Estimated by a model fitted to DFT

tetragonal TiAl(110)/tetragonal Ba2SnO4(001) junction
functional: ML-r2SCAN+rVV10
remark: this method failed a lab check: work of separation
work of separation: 1.56 J/m²

hexagonal Zr5Ge3(0001)/tetragonal In(001) junction
functional: ML-r2SCAN+rVV10
work of separation: 2.36 J/m²

cubic NbIr3(111)/tetragonal InPS4(100) junction
functional: ML-r2SCAN+rVV10
remark: this method failed a lab check: work of separation
work of separation: 1.85 J/m²

tetragonal In(110)/orthorhombic Ga(001) junction
functional: ML-r2SCAN+rVV10
work of separation: 1.01 J/m²

hexagonal CuAlO2(10-10)/tetragonal AgLaOS(001) junction
functional: ML-r2SCAN+rVV10
work of separation: 0.71 J/m²

cubic K(110)/rhombohedral LaCuO2(01-12) junction
functional: ML-r2SCAN+rVV10
remark: this method failed a lab check: work of separation
work of separation: 0.46 J/m²

hexagonal WC(10-10)/cubic ZrRu(110) junction
functional: ML-r2SCAN+rVV10
work of separation: 4.91 J/m²

Fm-3m ThP(100) on P4/mmm MnAl(001)
functional: ML-r2SCAN+rVV10
work of separation: 2.45 J/m²

tetragonal TiAl3(001)/tetragonal Ba4Sb2O(001) junction
functional: ML-r2SCAN+rVV10
remark: this method failed a lab check: work of separation
work of separation: 1.22 J/m²

Fm-3m HfC(100) on Pm-3m YbPd(110)
functional: ML-r2SCAN+rVV10
work of separation: 1.98 J/m²

orthorhombic AgCu2PS4(010)/hexagonal SrCuAs(0001) junction
functional: ML-r2SCAN+rVV10
work of separation: 0.87 J/m²

cubic ThTe(110)/cubic Fe4N(111) junction
functional: ML-r2SCAN+rVV10
work of separation: 2.71 J/m²

orthorhombic Pd3S(001)/cubic CsHgF3(110) junction
functional: ML-r2SCAN+rVV10
remark: this method failed a lab check: work of separation
work of separation: 1.1 J/m²

cubic Ti3AlN(110)/hexagonal SrAgP(10-10) junction
functional: ML-r2SCAN+rVV10
remark: this method failed a lab check: work of separation
work of separation: 2.23 J/m²

cubic SrSe(100)/tetragonal LaCuOS(001) junction
functional: ML-r2SCAN+rVV10
work of separation: 0.91 J/m²

cubic LaRh2(100)/orthorhombic TiSi(001) junction
functional: ML-r2SCAN+rVV10
work of separation: 3.41 J/m²

cubic Nb3Au(100)/cubic LiGa(111) junction
functional: ML-r2SCAN+rVV10
work of separation: 2.25 J/m²

Pbam Ti9Se2(010) on Fm-3m Ca(111)
functional: ML-r2SCAN+rVV10
work of separation: 1.6 J/m²

P-3m1 PtS2(0001) on F-43m InP(100)
functional: ML-r2SCAN+rVV10
work of separation: 0.36 J/m²

tetragonal BaTiO3(110)/cubic TbNiSb(110) junction
functional: ML-r2SCAN+rVV10
work of separation: 1.51 J/m²

Ni(111) on NaTaO3(001) (orthorhombic perovskite structure)
functional: ML-r2SCAN+rVV10
remark: this method failed a lab check: a work of adhesion's change between two substrates
work of separation: 1.24 J/m²

interface between Nb(110) and VB(101)
functional: ML-r2SCAN+rVV10
remark: this method has passed no lab check, and failed one on pairs that react
work of separation: 4.67 J/m²

cubic LaNi2(110)/cubic VTc(110) junction
functional: ML-r2SCAN+rVV10
work of separation: 3.65 J/m²

I4/mmm Bi2O2Te(101) on P-3m1 Pr2O3(0001)
functional: ML-r2SCAN+rVV10
work of separation: 0.65 J/m²

hexagonal NbSe2(0001)/tetragonal Mo3B2(110) junction
functional: ML-r2SCAN+rVV10
work of separation: 2.36 J/m²

orthorhombic Pd3Te2(010)/cubic CuAu3(110) junction
functional: ML-r2SCAN+rVV10
work of separation: 2.19 J/m²

hexagonal SrPd5(0001)/cubic SrF2(111) junction
functional: ML-r2SCAN+rVV10
remark: this method failed a lab check: work of separation
work of separation: 0.55 J/m²

hexagonal YbSi2(10-11)/hexagonal TiB2(0001) junction
functional: ML-r2SCAN+rVV10
work of separation: 3.98 J/m²

Cmcm ScGe2(010) on Pm-3m SrTiO3(100)
functional: ML-r2SCAN+rVV10
remark: this method failed a lab check: work of separation
work of separation: 2.52 J/m²

cubic Ti3AlC(100)/cubic PrMg2(110) junction
functional: ML-r2SCAN+rVV10
work of separation: 2.33 J/m²

Cmcm TaB(001) on Cmcm Pd3S(001)
functional: ML-r2SCAN+rVV10
work of separation: 4.43 J/m²

P4/mmm TiAl(001) on F-43m TbNiSb(100)
functional: ML-r2SCAN+rVV10
remark: this method failed a lab check: work of separation
work of separation: 3.3 J/m²